Estimated by a model fitted to DFT

Task: estimate the ML-predicted r2SCAN+rVV10 result for tetragonal Ta₂Ni(110)/tetragonal Cu₂CdGeSe₄(001) (remark: this method failed a lab check: work of separation).
Answer: work of separation 2.9 J/m²

Task: estimate the ML-predicted r2SCAN+rVV10 result for Im-3m Na(111) on Im-3m Fe(110).
Answer: work of separation 1.6 J/m²

Q: What does ML-predicted r2SCAN+rVV10 give for Pm-3m YPt3(100) on I4mm Pb2ZrTiO6(110) [perovskite (100)] (remark: this method failed a lab check: work of separation)?
A: The work of separation is 2.6 J/m².

Q: What does ML-predicted r2SCAN+rVV10 give for monoclinic ScTaO₄(111̄)/monoclinic HgCdO₂(100)?
A: The work of separation is 1.6 J/m².

Task: estimate the ML-predicted r2SCAN+rVV10 result for orthorhombic Ru₅Si₃(010)/cubic AlAs(100) (remark: this method failed a lab check: work of separation).
Answer: work of separation 2.6 J/m²

Q: What does ML-predicted r2SCAN+rVV10 give for Fddd TiSi2(010) on F-43m CuCl(111)A (remark: this method failed a lab check: work of separation)?
A: The work of separation is 0.9 J/m².

Q: What does ML-predicted r2SCAN+rVV10 give for orthorhombic SrSn(001)/face-centered cubic Rh(111)?
A: The work of separation is 2.4 J/m².

Q: What does ML-predicted r2SCAN+rVV10 give for cubic YZn(111)/B35 CoSn(0001)?
A: The work of separation is 3.5 J/m².

Task: estimate the ML-predicted r2SCAN+rVV10 result for P42/mnm MoO2(100) on Fm-3m Ac(111).
Answer: work of separation 2.7 J/m²

Task: estimate the ML-predicted r2SCAN+rVV10 result for cubic YH₂(110)/tetragonal Y₂BiO₂(103).
Answer: work of separation 1.4 J/m²

Q: What does ML-predicted r2SCAN+rVV10 give for A15 Nb₃Au(100)/hexagonal Ta₂GaC(0001)?
A: The work of separation is 5 J/m².

Q: What does ML-predicted r2SCAN+rVV10 give for hexagonal Ti(101̄0)/thortveitite-type In₂Si₂O₇(110) (remark: this method failed a lab check: work of separation)?
A: The work of separation is 3.3 J/m².

Q: What does ML-predicted r2SCAN+rVV10 give for cubic PrH₂(111)/δ-TaNi₃(100)?
A: The work of separation is 2.6 J/m².

Task: estimate the ML-predicted r2SCAN+rVV10 result for Be(0001) on ScB2(10−11) (aluminium diboride structure) (remark: this method has passed no lab check, and failed one on pairs that react).
Answer: work of separation 2.6 J/m²

Q: What does ML-predicted r2SCAN+rVV10 give for Cmcm Pd3Te2(021) on Fm-3m Pd(111)?
A: The work of separation is 2.4 J/m².

Q: What does ML-predicted r2SCAN+rVV10 give for WC-type ZrTe(101̄1)/cubic ZnTe(110) (remark: this method failed a lab check: work of separation)?
A: The work of separation is 1.3 J/m².

Q: What does ML-predicted r2SCAN+rVV10 give for cubic Laves phase PrMg₂(110)/body-centered cubic Li(110)?
A: The work of separation is 1.3 J/m².

Task: estimate the ML-predicted r2SCAN+rVV10 result for face-centered cubic Pt(100)/stannite-type Cu₂CdGeTe₄(001) (remark: this method failed a lab check: work of separation).
Answer: work of separation 2.5 J/m²

Q: What does ML-predicted r2SCAN+rVV10 give for fcc Cu(111)/trigonal Li₂ZrF₆(101̄1) (remark: this method failed a lab check: work of separation)?
A: The work of separation is 0.2 J/m².

Task: estimate the ML-predicted r2SCAN+rVV10 result for trigonal La₂O₂S(0001)/cubic C(110).
Answer: work of separation 1.7 J/m²

Task: estimate the ML-predicted r2SCAN+rVV10 result for a film of Cu₃Au(111) on TiSi₂(001) (C49 structure) (remark: this method has passed no lab check, and failed one on pairs that react).
Answer: work of separation 2.8 J/m²

Q: What does ML-predicted r2SCAN+rVV10 give for Pm-3m VTc(111) on Fm-3m LaSe(100)?
A: The work of separation is 2.2 J/m².

Task: estimate the ML-predicted r2SCAN+rVV10 result for a film of Pd(111) on V-terminated VB₂(0001) (aluminium diboride structure) (remark: this method has passed no lab check, and failed one on pairs that react).
Answer: work of separation 5.3 J/m²

Q: What does ML-predicted r2SCAN+rVV10 give for hexagonal MgB₂(0001)/Nowotny–Juza LiZnP(110) (remark: this method failed a lab check: work of separation)?
A: The work of separation is 2.1 J/m².

Task: estimate the ML-predicted r2SCAN+rVV10 result for a film of Zr(0001) on ZrO₂(210) (polar orthorhombic hafnia structure) (remark: this method failed a lab check: a work of adhesion's change between two substrates).
Answer: work of separation 2.2 J/m²

Q: What does ML-predicted r2SCAN+rVV10 give for B2 PrCd(110)/cubic LaRh₂(111)?
A: The work of separation is 2.4 J/m².

Task: estimate the ML-predicted r2SCAN+rVV10 result for tetragonal Hf₂Si(001)/hexagonal BaAgP(101̄0) (remark: this method failed a lab check: work of separation).
Answer: work of separation 1.9 J/m²

Task: estimate the ML-predicted r2SCAN+rVV10 result for AlB2-type ThNi₂(101̄1)/orthorhombic ZrSi(001).
Answer: work of separation 3 J/m²

Q: What does ML-predicted r2SCAN+rVV10 give for 3C-Ag(111)/hexagonal ZnS(0001)A (remark: this method failed a lab check: work of separation)?
A: The work of separation is 0.9 J/m².

Task: estimate the ML-predicted r2SCAN+rVV10 result for orthorhombic NiGe(101)/face-centered cubic Pt(110).
Answer: work of separation 4 J/m²

Q: What does ML-predicted r2SCAN+rVV10 give for cubic Nb₃Pt(100)/normal spinel MgIn₂S₄(100) (remark: this method failed a lab check: work of separation)?
A: The work of separation is 3.1 J/m².

Task: estimate the ML-predicted r2SCAN+rVV10 result for CaF2-type NiSi₂(111)/cubic Si(110) (remark: this method failed a lab check: work of separation).
Answer: work of separation 2.1 J/m²